Estimates for ideal, clean interfaces

Au (001) deposited on V-terminated V2AlC (0001) was studied in ML-estimated r²SCAN+rVV10 (remark: this method has passed no lab check, and failed one on pairs that react), where its work of interfacial separation per unit area equals 4.1 J m⁻². rhombohedral PdCoO2 (0001) deposited on cubic InP (110) was studied in ML-estimated r²SCAN+rVV10 (remark: this method failed a lab check: work of separation), where its interface separation energy equals 3.2 J m⁻². tetragonal Pa (110) deposited on orthorhombic ScSi (111) was studied in ML-estimated r²SCAN+rVV10, where its interface separation energy equals 2.7 J m⁻². Within ML-estimated r²SCAN+rVV10, tetragonal MnAl (001) deposited on tetragonal Sn (101) is found to have an interface separation energy of 2.5 J m⁻².